Crystal & Symmetry & Case & Functional & Remark & Result \\
\hline
In0.5Al0.0625Ga0.4375As/In0.6875Al0.125Ga0.1875As0.75Sb0.25 on In0.125Al0.875As(001) & - & - & ML-HSE06 + spin-orbit coupling & this method failed a lab check & electron barrier from the first layer into the second 0.03 eV \\
glassy Co-B-Fe (30 at.% B and 14 at.% Fe, balance Co) & - & - & ML-r2SCAN & a learned potential made the glass; the modulus is about 15% above a fully relaxed glass's & Young's modulus 204 GPa \\
monoclinic SrAl4O7(100) grown on cubic MgRh2O4(100) & - & - & ML-r²SCAN+rVV10 with HSE06 band edges & - & valence offset (film less substrate) -1.17 eV \\
Tl3Ge2Br7 & P21/c & (100) surface & ML-r²SCAN+rVV10 & - & ionization potential 5.82 eV \\
TiGe2 on c-BN(110) & - & - & ML-r2SCAN & - & interface energy 3.01 J/m² \\
orthorhombic MgB7(010) contacted by C40 TaGe2(0001) & - & - & ML-r²SCAN+rVV10 with HSE06 band edges & this method failed a lab check & electron barrier 1.10 eV \\
bismuth tetrathiophosphate & Ibca & In_Bi & ML-HSE06 & further charges may be stable & transition level above valence band (+1/0) 0.40 eV \\
double perovskite RuErBa2O6 & - & - & ML-r2SCAN & 4f levels left out & estimated band gap 0.90 eV \\
interface between In(101) and SrF2(111) & - & - & ML-r²SCAN+rVV10 with HSE06 band edges & - & electron barrier 3.13 eV \\
S-Ga glass (41 at.% Ga, balance S) & - & - & ML-r²SCAN+D3 & a learned potential made the glass & estimated gap without tail states 2.46 eV \\
Li on GaAs(110) & - & - & ML-r2SCAN & - & interface energy -2.92 J/m² \\
Mo3Fe18Al6Nb6Hf2La & Immm & - & ML-r2SCAN & - & bulk modulus 156 GPa \\